Machine-learning estimates, not calculations

compound & functional & remark & work of separation [J/m²] \\
\hline
P63/mmc Dy(10-10) on R-3m Th3N4(0001) & ML-estimated r²SCAN+rVV10 & this method failed a lab check: work of separation & 1.94 \\
cubic LuRh₂(110) grown on tetragonal Nb₃B₂(110) & ML-estimated r²SCAN+rVV10 & - & 4.78 \\
Fm-3m PtSn2(111) on P43212 Cu2S(102) & ML-estimated r²SCAN+rVV10 & this method failed a lab check: work of separation & 0.93 \\
hexagonal YGa₂(101̄1) grown on hexagonal Tm(0001) & ML-estimated r²SCAN+rVV10 & - & 2.56 \\
cubic LaMg(100) grown on trigonal Ta₂C(011̄1) & ML-estimated r²SCAN+rVV10 & - & 2.23 \\
hexagonal Ru(0001) grown on cubic InSb(110) & ML-estimated r²SCAN+rVV10 & this method failed a lab check: work of separation & 2.11 \\
monoclinic LaNbO₄(110) grown on cubic ThO₂(111) & ML-estimated r²SCAN+rVV10 & - & 0.95 \\
Fm-3m InTe(110) on Pnma Ir2Si(010) & ML-estimated r²SCAN+rVV10 & - & 1.93 \\
hexagonal AuSn(0001) grown on cubic AlP(111)B & ML-estimated r²SCAN+rVV10 & this method failed a lab check: work of separation & 1.67 \\
B1 NdTe(100) grown on orthorhombic In₄Se₃(010) & ML-estimated r²SCAN+rVV10 & this method failed a lab check: work of separation & 0.4 \\
cubic RuAl(110) grown on orthorhombic LaScO₃(100) & ML-estimated r²SCAN+rVV10 & this method failed a lab check: work of separation & 1.62 \\
P-3m1 SrMg2As2(0001) on R-3m RbNdO2(0001) & ML-estimated r²SCAN+rVV10 & - & 0.27 \\
Fm-3m NiSi2(111) on R3m MoS2(0001) & ML-estimated r²SCAN+rVV10 & this method failed a lab check: work of separation & 0.37 \\
cubic RuAl(111) grown on cubic Ir(111) & ML-estimated r²SCAN+rVV10 & - & 4.76 \\
Pnma BaCu2Se2(001) on F-43m YPtSb(110) & ML-estimated r²SCAN+rVV10 & - & 1.64 \\
hexagonal SrAg₅(112̄1) grown on body-centered cubic K(110) & ML-estimated r²SCAN+rVV10 & - & 0.75 \\